Machine-learning estimates for materials that may not exist:

crystal	space group	case	functional	work function [eV]
TaGa2Co2Ge2Rh (0001) surface	No. 160	-	ML-DFT (r2SCAN)	4.78
CaNi2As (110) surface	No. 225	-	ML-DFT (r2SCAN)	2.91
La3Bi4 (010) surface	No. 63	-	ML-DFT (r2SCAN)	3.72
tantalum ditelluride (TaTe2)	No. 42	(113) facet	ML-r2SCAN+rVV10	4.97